In place of calculations or measurements, all entries below give a machine-learned model's estimate of what the named method would yield. Some random noise has been added.

Note that the estimated HSE06 hybrid DFT pairing energy for neutral defects (positive = bound) for the Ti(Si)-Auᵢ associate in diamond cubic Si is about 2.4 eV.
For the binding energy (positive if they attract) (between neutral defects) of a gold–iron defect pair (AuGe–FeGe) in zinc blende Si0.5Ge0.5 (an ordered alloy), estimated HSE06 hybrid DFT yields 0.29 eV.
For a system consisting of Sr on Ge's site next to interstitial N in diamond-cubic Ge (Fd-3m), the estimated HSE06 hybrid DFT binding energy (positive if they attract) (between neutral defects) is 2.23 eV.
When a pair made of a substitutional scandium impurity and a substitutional sulfur impurity (Sc_Si–S_Si) in Si (silicon) is treated with estimated HSE06 hybrid DFT, the binding energy for neutral pair from neutral constituents (isolated defects minus complex) is 2.5 eV.
Our estimated HSE06 hybrid DFT estimate of the trapping energy (energy released when the neutral cluster binds one more neutral interstitial) for an extra Cu atom between lattice sites added to a vacancy with three Se on neighbouring lattice sites in α-germanium is about 2.4 eV.
The total cluster binding energy that estimated HSE06 hybrid DFT assigns to the Al3SnV complex in diamond-cubic Ge (remark: all defects neutral) is 2.2 eV.
The table lists the estimated HSE06 hybrid DFT pair binding energy (neutral pair from neutral constituents, > 0 is attractive) for Mn on Si's site next to interstitial W in zinc-blende SiGe (F-43m, an ordered alloy) as 2.74 eV.
The complex binding energy for neutral pair from neutral constituents (isolated defects minus complex) for the Bi-Co pair (Bi_Si–Co_i) in zinc-blende Si0.5Ge0.5 (modeled as an ordered alloy), according to estimated HSE06 hybrid DFT, is 0.4 eV.
The estimated HSE06 hybrid DFT result for the complex binding energy (positive if bound) for neutral defects of substitutional boron adjacent to substitutional cobalt in Si (elemental silicon) is about -0.5 eV.
The table lists the estimated HSE06 hybrid DFT interstitial trapping energy for interstitial Zn held at a vacancy with two Te on neighbouring lattice sites in diamond-cubic Ge (Fd-3m) (remark: all defects neutral) as 3.1 eV.
The estimated HSE06 hybrid DFT functional places the neutral-interstitial binding energy for the complex formed when interstitial Ag joins a complex of one vacancy and one Mg on adjoining lattice sites in Si-I at 3.20 eV.
When a Sb-for-Ge substitution neighboring a Se-for-Ge substitution (Sb_Ge–Se_Ge) in zinc-blende SiGe (an ordered alloy) is treated with estimated HSE06 hybrid DFT, the binding energy (positive if they attract) (between neutral defects) is 0.5 eV.
For diamond cubic silicon containing one W atom in an interstitial position attached to a monovacancy with one Zn substituted in its first shell, the estimated HSE06 hybrid DFT interstitial trapping energy (energy before capture minus energy after, neutral charge states throughout) is 2.5 eV.
[estimated HSE06 hybrid DFT] The incremental binding energy (separate cluster and interstitial minus the combined complex, all neutral) for one Nb atom in an interstitial position trapped by a single Te2V defect in diamond cubic silicon is 1.9 eV.
In the case of Au on Ge's site next to interstitial Pt in zinc-blende SiGe (F-43m, an ordered alloy), the pairing energy (positive if bound) for neutral pair from neutral constituents from estimated HSE06 hybrid DFT is about 1.62 eV.
Using estimated HSE06 hybrid DFT, we find that the complex binding energy (positive means attraction) for neutral defects for a ruthenium–nitrogen defect pair (Ru_{i}–N_{i}) in zinc-blende Si0.5Ge0.5 (modeled as an ordered alloy) is 1.51 eV.
Result for the Pt<sub>Si</sub>–Ru<sub>i</sub> pair in diamond cubic Si (#227), estimated HSE06 hybrid DFT level, pair binding energy for neutral pair from neutral constituents (positive means attraction): about 1.7 eV.
Modelling interstitial Zr bound to a vacancy whose nearest neighbours include two C in α-Ge (remark: all defects neutral) with estimated HSE06 hybrid DFT, one finds that the incremental interstitial binding energy is 5.52 eV.
